# Estimates from a network trained on simulations for possibly hypothetical materials (not calculations)

With ML-HSE06 + spin-orbit coupling, we obtain for the interface of GaP0.4375Sb0.5625 with In0.3125Al0.6875As0.9375P0.0625, coherently strained to (001)-oriented GaAs (remark: this method failed a lab check) an electron barrier from the first layer into the second layer of -0.13 eV.
Calculations on the interface of gallium arsenide with In0.6875Ga0.3125As0.3125P0.6875, coherently strained to (001)-oriented GaAs0.1875P0.8125 with ML-HSE06 + spin-orbit coupling (remark: this method failed a lab check) yield an electron barrier from the first layer into the second layer of -0.31 eV.
Calculations on the interface of Hg0.5Zn0.5S0.3125Te0.6875 with Hg0.4375Cd0.5625Se, coherently strained to (001)-oriented ZnTe with ML-HSE06 + spin-orbit coupling (remark: this method failed a lab check) yield an electron barrier from the first layer into the second layer of -0.52 eV.
Calculations on the interface of GaAs0.625P0.375 with aluminum arsenide, coherently strained to (110)-oriented GaAs with ML-HSE06 + spin-orbit coupling (remark: this method failed a lab check) yield an electron barrier from the first layer into the second layer of -0.04 eV.
Calculations on the interface of In0.625Ga0.375P0.1875Sb0.8125 with In0.6875Al0.3125As0.1875Sb0.8125, coherently strained to (110)-oriented InP with ML-HSE06 + spin-orbit coupling (remark: this method failed a lab check) yield an electron barrier from the first layer into the second layer of 0.10 eV.
With ML-HSE06 + spin-orbit coupling, we obtain for In0.25Al0.75N/In0.0625Al0.875Ga0.0625N on GaN(0001) (remark: this method failed a lab check) an electron barrier from the first layer into the second layer of 0.86 eV.
With ML-HSE06 + spin-orbit coupling, we obtain for the interface of ZnSe0.5625Te0.4375 with In0.375Al0.625P, coherently strained to (110)-oriented Ge (remark: this method failed a lab check) an electron barrier from the first layer into the second layer of -0.23 eV.
Calculations on the interface of Cd0.125Mg0.875Se0.875Te0.125 with Hg0.1875Zn0.8125Te, coherently strained to (110)-oriented InAs with ML-HSE06 + spin-orbit coupling (remark: this method failed a lab check) yield an electron barrier from the first layer into the second layer of 0.15 eV.
Calculations on the interface of In0.8125Al0.1875As0.5P0.5 with GaAs0.1875Sb0.8125, coherently strained to (001)-oriented InP with ML-HSE06 + spin-orbit coupling (remark: this method failed a lab check) yield an electron barrier from the first layer into the second layer of 0.37 eV.
Calculations on the interface of Hg0.25Mg0.75S with In0.4375Al0.125Ga0.4375P, coherently strained to (110)-oriented GaAs with ML-HSE06 + spin-orbit coupling (remark: this method failed a lab check) yield an electron barrier from the first layer into the second layer of 0.48 eV.
Calculations on the interface of In0.5Ga0.5P with indium phosphide, coherently strained to (001)-oriented GaAs with ML-HSE06 + spin-orbit coupling (remark: this method failed a lab check) yield an electron barrier from the first layer into the second layer of -0.33 eV.
Calculations on the interface of silicon with Cd0.9375Mg0.0625S0.3125Se0.6875, coherently strained to (001)-oriented GaAs with ML-HSE06 + spin-orbit coupling (remark: this method failed a lab check) yield an electron barrier from the first layer into the second layer of -0.04 eV.
With ML-HSE06 + spin-orbit coupling, we obtain for the interface of Al0.8125Ga0.1875As with In0.5Ga0.5P, coherently strained to (001)-oriented In0.49Ga0.51As (remark: this method failed a lab check) an electron barrier from the first layer into the second layer of -0.16 eV.
Calculations on the interface of gallium arsenide with In0.8125Ga0.1875P, coherently strained to (001)-oriented AlP with ML-HSE06 + spin-orbit coupling (remark: this method failed a lab check) yield an electron barrier from the first layer into the second layer of -0.26 eV.
Calculations on the interface of Al0.875Ga0.125P with aluminum arsenide, coherently strained to (001)-oriented Al0.375Ga0.625P with ML-HSE06 + spin-orbit coupling (remark: this method failed a lab check) yield an electron barrier from the first layer into the second layer of 0.03 eV.
With ML-HSE06 + spin-orbit coupling, we obtain for the interface of mercury telluride with Hg0.4375Mg0.5625Te, coherently strained to (001)-oriented CdTe (remark: this method failed a lab check) an electron barrier from the first layer into the second layer of 0.89 eV.